Surrogate-model predictions for materials that may not exist (not simulated directly).

We ran ML-r²SCAN on Y3Zr5Co2SnMo12 (Pnma) and found that its plasma frequency ω$_{p}$ is 2.5 eV.
When Ga$_{2}$IrNiY (P4/nmm) is calculated with ML-r²SCAN, the plasma frequency ω$_{p}$ is 4.3 eV.
We ran ML-r²SCAN on HgYbK$_{2}$F$_{6}$ (C2) and found that its plasma frequency ω$_{p}$ is 0.9 eV.
We ran ML-r²SCAN on ZnMg$_{2}$Sc (Cmcm) and found that its plasma frequency ω$_{p}$ is 3.8 eV.